ML-DFT (r2SCAN) gives an amorphous SiO2–HfO2 dielectric stack incorporating a layer of Pm–Ta–O with cation fractions of 75% Pm and 25% Ta (remark: a learned potential made the glass; this method failed a lab check; the HfO2 is largely crystalline) a shift in threshold voltage of -0.401 V.

ML-DFT (r2SCAN) gives an amorphous SiO2–HfO2 dielectric stack incorporating a layer of Ca–In–O with cation fractions of 50% Ca and 50% In (remark: a learned potential made the glass; this method failed a lab check; the HfO2 is largely crystalline) a shift in threshold voltage of -0.582 V.